ML-r2SCAN meta-GGA predicts that B$_6$ZnGa (P$\bar{3}$m1) has a R at the reflectance dip of 26.2 %.

ML-r2SCAN meta-GGA gives Bi2AlLi8 (Fmm2) a R at the reflectance dip of 37.6 %.

ML-r2SCAN meta-GGA gives FeAl2Ge (I4mm) a R at the reflectance dip of 52.2 %.

ML-r2SCAN meta-GGA predicts that Ga$_{25}$Pd$_9$Rh$_6$ (P4$_2$/m) has a R at the reflectance dip of 52.3 %.

ML-r2SCAN meta-GGA predicts that Ti$_3$Ir$_2$Pd$_3$ (P$\bar{6}$2m) has a R at the reflectance dip of 51.0 %.

ML-r2SCAN meta-GGA gives Ti$_2$IrPdCu$_2$Ca$_2$ (P$\bar{4}$m2) a R at the reflectance dip of 38.8 %.

ML-r2SCAN meta-GGA gives La5EuInSiRu (P-62m) a R at the reflectance dip of 48.6 %.

ML-r²SCAN+rVV10 gives Y$_5$SiS$_4$ (I4/m) a R at the reflectance dip of 15.0 %.

ML-r2SCAN meta-GGA predicts that Ga$_8$Si (I4/mmm) has a R at the reflectance dip of 81.0 %.

ML-r2SCAN meta-GGA predicts that Y6RuSb2 (P-62m) has a R at the reflectance dip of 36.2 %.

ML-r2SCAN meta-GGA gives MgZnSi (P6$_3$/mmc) a R at the reflectance dip of 53.4 %.

ML-r2SCAN meta-GGA predicts that InNbNi$_2$Pb$_2$ (Pmn2$_1$) has a R at the reflectance dip of 52.3 %.

ML-r2SCAN meta-GGA predicts that W$_5$Cr$_4$Rh (P4/mmm) has a R at the reflectance dip of 55.2 %.

ML-r2SCAN meta-GGA predicts that CaPd$_4$P$_3$ (C2/m) has a R at the reflectance dip of 36.1 %.

ML-r2SCAN meta-GGA predicts that ordered IrSn$_{0.5}$Si$_{0.5}$ (P2$_1$/c) has a R at the reflectance dip of 40.1 %.

ML-r2SCAN meta-GGA predicts that LaZnTl (P4/nmm) has a R at the reflectance dip of 53.3 %.

ML-r2SCAN meta-GGA predicts that Sr$_5$Mg$_4$Sn (P4$_2$/mnm) has a R at the reflectance dip of 53.0 %.

ML-r2SCAN meta-GGA predicts that La$_4$CO$_3$ (Cmmm) has a R at the reflectance dip of 13.5 %.

ML-r2SCAN meta-GGA predicts that AlZrPd$_4$ (Pmmm) has a R at the reflectance dip of 45.3 %.

ML-r2SCAN meta-GGA predicts that Ca$_2$IrZn$_2$ (C2/m) has a R at the reflectance dip of 49.6 %.

ML-r2SCAN meta-GGA gives NLaCuSi3 (Fmmm) a R at the reflectance dip of 43.2 %.

ML-r2SCAN meta-GGA predicts that La$_3$IrAl$_3$Ge$_2$ (P$\bar{6}$2m) has a R at the reflectance dip of 47.8 %.

ML-r2SCAN meta-GGA gives Rh$_2$AuSb$_4$ (R$\bar{3}$m) a R at the reflectance dip of 51.1 %.

ML-r2SCAN meta-GGA gives LaMg$_5$Co$_2$ (Immm) a R at the reflectance dip of 59.1 %.